{"formula": "As2 Cs2 O6 Sn1", "sg": "P-3", "case": "(0001) facet", "xc": "ML-r²SCAN+rVV10", "predicted gap at face [eV]": 3.25}